# Learned estimates of DFT results

formula, symmetry, method, hole DOS effective mass [m_0]
BiCs4Rb2Sb, "P-6m2, #187", ML-r²SCAN+rVV10, 4.6
CaSe2, "P-3, #147", ML-r²SCAN+rVV10, 1.75